# Neural-network predictions (not simulated directly)

We ran ML-r2SCAN with HSE06 band edges on a N substitutional on O (N_O) in Ca3Al2Sn3O12 in Ia-3d, no. 230 (remark: further charges may be stable) and found that its transition level above valence band (+1/0) is 1.80 eV.
We ran ML-r2SCAN+rVV10 on PdSe2S6 in C2/m, no. 12 (remark: without LO-TO splitting) and found that its highest zone-center phonon is 420 cm-1.
When Sr/Co site exchange in SrCoN2 in I-42d, no. 122 (charge: 0) is calculated with ML-r2SCAN+rVV10, the energy to exchange two nearby atoms is 4.56 eV.
When the cubic BaMoO3(100)/monoclinic tantalum pentoxide (110) interface is calculated with ML-r2SCAN+rVV10 (remark: this method failed a lab check), the work of separation is 1.85 J/m².
We ran ML-r²SCAN on the (100) surface of ZrCa in Pm-3m and found that its surface energy is 0.77 J/m2.
When melt-quenched amorphous barium silicon oxide (Ba0.57Si0.43O1.43) is calculated with ML-r2SCAN+rVV10 (remark: a learned potential made the glass), the Young's modulus is 49.8 GPa.
When LaBO3 in R-3c (carriers: holes) is calculated with ML-HSE06 with spin-orbit coupling where it matters, averaged at 300 K, over all directions, the mean hole mass in HSE06 is 1.62 mₑ.
When the β-AlxIn1−xGaO3 (x = 0.75)/β-(InxGa1−x)2O3 (x = 0.25) heterojunction on β-Ga2O3(−201) is calculated with an ML model of a dielectric-dependent hybrid+SOC (remark: this method failed a lab check), the electron barrier from the first layer into the second is -0.68 eV.